compound, symmetry, system, functional, isotopically pure lattice thermal conductivity [W/(m K)]
BaAl₂Ge₂O₈, "P3̄, #147", absolute temperature 300 K, ML-r²SCAN, 3.8
Zr3ScTe2O6, P1, at 300 K, ML-r²SCAN+rVV10, 5.2